A fitted model's guesses for known or invented materials (not calculations)

ML-r2SCAN run on tetragonal BeF2 (P41212, No. 92) (remark: without LO-TO splitting) finished: top zone-centre optical mode = 947 cm^-1
ML-r2SCAN run on hexagonal GaAlBe2Hf2N6 (P63/m, No. 176) (remark: without LO-TO splitting) finished: top zone-centre optical mode = 892 cm^-1
ML-r2SCAN run on tetragonal SnS (P42/m, No. 84) (remark: without LO-TO splitting) finished: top zone-centre optical mode = 296 cm^-1
ML-r2SCANh run on CoScTe (F-43m) (remark: without LO-TO splitting) finished: top zone-centre optical mode = 247 cm^-1
ML-r2SCAN+rVV10 run on orthorhombic Mg3K2Se4 (C222, No. 21) (remark: without LO-TO splitting) finished: top zone-centre optical mode = 355 cm^-1
ML-r2SCAN+U run on cubic NiPb2F6 (P-43m, No. 215) (remark: without LO-TO splitting) finished: top zone-centre optical mode = 460 cm^-1
ML-r2SCAN+rVV10 run on CaSn2O3 (Pnma) (remark: without LO-TO splitting) finished: top zone-centre optical mode = 594 cm^-1
ML-r2SCAN run on cubic Sc2MgO4 (Fd-3m, No. 227) (remark: without LO-TO splitting) finished: top zone-centre optical mode = 642 cm^-1
ML-r2SCAN run on cubic Ga3Pt (Im-3, No. 204) (remark: without LO-TO splitting) finished: top zone-centre optical mode = 230 cm^-1
ML-r2SCAN+rVV10 run on monoclinic SnP2S6 (Cc, No. 9) (remark: without LO-TO splitting) finished: top zone-centre optical mode = 605 cm^-1
ML-r2SCAN+rVV10 run on triclinic MoGd2C2O9 (P-1, No. 2) (remark: without LO-TO splitting) finished: top zone-centre optical mode = 1499 cm^-1
ML-r2SCAN+rVV10 run on tetragonal SnZnAg2Te4 (I-4, No. 82) (remark: without LO-TO splitting) finished: top zone-centre optical mode = 185 cm^-1
ML-r2SCAN run on trigonal Ta4Ba5O15 (P-3m1, No. 164) (remark: without LO-TO splitting) finished: top zone-centre optical mode = 855 cm^-1
ML-r2SCAN run on hexagonal GaKSiO4 (P63, No. 173) (remark: without LO-TO splitting) finished: top zone-centre optical mode = 1069 cm^-1
ML-r2SCAN+rVV10 run on monoclinic Mg2Sr3As4 (C2/m, No. 12) (remark: without LO-TO splitting) finished: top zone-centre optical mode = 311 cm^-1
ML-r2SCAN run on orthorhombic HfTi2Ba2O8 (Cmm2, No. 35) (remark: without LO-TO splitting) finished: top zone-centre optical mode = 813 cm^-1
ML-r2SCAN+rVV10 run on orthorhombic Cr3Al11La6Te12S12 (Cmm2, No. 35) (remark: without LO-TO splitting) finished: top zone-centre optical mode = 490 cm^-1
ML-r2SCAN run on triclinic K2SrSiSeS3 (P-1, No. 2) (remark: without LO-TO splitting) finished: top zone-centre optical mode = 530 cm^-1
ML-r2SCAN run on RbLi3PbO4 (P-1) (remark: without LO-TO splitting) finished: top zone-centre optical mode = 638 cm^-1
ML-r2SCAN run on orthorhombic TiGd2O5 (remark: without LO-TO splitting) finished: top zone-centre optical mode = 838 cm^-1
ML-r2SCAN+rVV10 run on cubic CdLa2S4 (Fd-3m, No. 227) (remark: without LO-TO splitting) finished: top zone-centre optical mode = 308 cm^-1
ML-r2SCAN run on tetragonal AlHfSi2 (P4/nmm, No. 129) (remark: without LO-TO splitting) finished: top zone-centre optical mode = 389 cm^-1
ML-r2SCAN run on RbLaMo2O8 (P21) (remark: without LO-TO splitting) finished: top zone-centre optical mode = 944 cm^-1
ML-r2SCAN run on tetragonal Ga4Cd2Gd2SbO10 (I-4m2, No. 119) (remark: without LO-TO splitting) finished: top zone-centre optical mode = 684 cm^-1
ML-r2SCAN run on NaLa3CdO6 (R-3c) (remark: without LO-TO splitting) finished: top zone-centre optical mode = 530 cm^-1
ML-r2SCAN+rVV10 run on orthorhombic BiAgInLiS4 (Pna21, No. 33) (remark: without LO-TO splitting) finished: top zone-centre optical mode = 379 cm^-1
ML-r2SCAN+U run on trigonal IrMn2O6 (P-31m, No. 162) (remark: without LO-TO splitting) finished: top zone-centre optical mode = 668 cm^-1
ML-r2SCAN+U run on monoclinic NiBa2SbO6 (P21, No. 4) (remark: without LO-TO splitting) finished: top zone-centre optical mode = 686 cm^-1
ML-r2SCAN run on ClSb2F9 (C2) (remark: without LO-TO splitting) finished: top zone-centre optical mode = 723 cm^-1
ML-r2SCAN+U run on TaTiNiSn2O9 (P-1) (remark: without LO-TO splitting) finished: top zone-centre optical mode = 777 cm^-1
ML-r2SCAN+rVV10 run on rhombohedral SnGe3I8 (R-3m, No. 166) (remark: without LO-TO splitting) finished: top zone-centre optical mode = 166 cm^-1
ML-r2SCAN run on monoclinic RaO2 (C2/c, No. 15) (remark: without LO-TO splitting) finished: top zone-centre optical mode = 890 cm^-1